# Learned estimates of DFT results (not calculations)

Ca23MgZr4O32 (space group Cmmm, orthorhombic), temperature: 300 / ML-r2SCAN / mean κ_lat at 300 K with no phonon–isotope scattering (r2SCAN phonon BTE): 7.5 W/(m·K)
KAu(IO3)4 (space group P1, triclinic) / ML-r2SCAN / effective mass of holes: 8.9 m_e
Rb2Se3(010) (Cmc2_1) on SrO(100) (Fm-3m) / ML-r2SCAN+rVV10 with HSE06 band edges / band offset VBM(Rb2Se3) − VBM(SrO): 0.68 eV
BiSnF5 (space group Cm, monoclinic) / ML-HSE06 / predicted VBM–CBM gap: 4.53 eV
W(100)/1L-GeSe / ML-r2SCAN+rVV10 / work of adhesion W_adh for rigid separation: 5.16 J/m^2
HfTiO4 (space group P-1), Nb on Hf's site / ML-DD-RSH-CAM (remark: further charges may be stable) / E(−/0) - E_VBM: 4.82 eV
Ca3SeS2 (space group P-3m1, trigonal), Li_Ca / ML-r2SCAN with HSE06 band edges (remark: further charges may be stable) / E(−/0) - E_VBM: 0.42 eV
NdOBr(001) (P4/nmm)/CdSe(11-20) (P6_3mc) / ML-r2SCAN+rVV10 (remark: this method failed a lab check) / W_sep: 0.22 J/m^2
Ir3In7 (space group Im-3m), (310) surface / ML-r2SCAN / WF: 4.12 eV
Ba2CuAl7 (space group P2_1, monoclinic), (10-2) facet / ML-r2SCAN / WF: 3.29 eV
SmZnPO (space group P4/nmm, tetragonal), (102) facet / ML-r2SCAN (remark: 4f levels left out) / ionization potential: 3.94 eV
Ba7Na2Fe2Si4O19 (space group P2_1, monoclinic), (101) facet / ML-r2SCAN / ionization potential: 3.86 eV
In2BiAs (space group I-42d, tetragonal) / ML-r2SCAN (remark: without LO-TO splitting) / highest optical phonon frequency at Γ: 205 cm⁻¹
amorphous Fe54Ta17Ni18Ir11 / ML-r2SCAN (remark: a learned potential made the glass) / mass density: 11.62 g/cm^3
Zn0.375Cd0.625S0.0625Se0.9375/In0.6875Al0.25Ga0.0625As heterojunction on AlAs(110) / ML-HSE06 with spin–orbit coupling (remark: this method failed a lab check) / band offset VBM(Zn0.375Cd0.625S0.0625Se0.9375) − VBM(In0.6875Al0.25Ga0.0625As): -0.86 eV
TiSn2O4 (space group P4_2/mbc, tetragonal), F_O / ML-HSE06 (remark: further charges may be stable) / E(0/+) - E_VBM: 1.42 eV
Hf2ZrFe4Si4 (space group P-4, tetragonal) / ML-r2SCAN, quasi-harmonic to first order / mean linear thermal expansion coefficient at 300 K from r2SCAN: 8.0 ppm/K
Tl12Si2SnS12 (space group P2/c, monoclinic) / ML-r2SCAN / static dielectric constant: 29.7
MgGeO3 (space group Cmcm), F on O's site / ML-r2SCAN with HSE06 band edges (remark: further charges may be stable) / E(0/+) - E_VBM: 4.60 eV
Sc4GeSiN2 (space group P-6m2, hexagonal), (10-10) facet / ML-r2SCAN / WF: 3.17 eV
Si0.8125Ge0.1875/Si0.8125Ge0.09375Sn0.09375 on Si0.59Ge0.41(001) / ML-HSE06 with spin–orbit coupling (remark: this method failed a lab check) / band offset VBM(Si0.8125Ge0.1875) − VBM(Si0.8125Ge0.09375Sn0.09375): -0.17 eV
Rb2TaOCl5 (space group I4mm, tetragonal) / ML-r2SCAN+rVV10 / formation energy: -2.24 eV per atom
Sr3MgOs2O9 (space group P-3m1) / ML-r2SCAN (remark: without LO-TO splitting) / highest optical phonon frequency at Γ: 829 cm⁻¹
Zr29Si8O8Te30 (space group P-3m1, trigonal) / ML-r2SCAN / bulk modulus B0: 38.6 GPa